Surrogate-model predictions

rutile SnO2, interstitial Cr next to interstitial N / surrogate HSE06 (remark: shallow levels aren't counted) / +5/+4 thermodynamic level below the CBM 2.46 eV
bixbyite Sc2O3, complex of Zn replacing a Sc atom and a V_Sc vacancy / surrogate HSE06 (remark: shallow levels aren't counted) / -1/-2 transition level relative to the CBM (downward) 3.6 eV